| compound | theory | valence offset (film less substrate) [eV] |
|---|---|---|
| I4/mmm CaO2(001) on a R-3m Cs2O(0001) substrate | ML-r²SCAN+rVV10 with HSE06 band edges | -3.53 |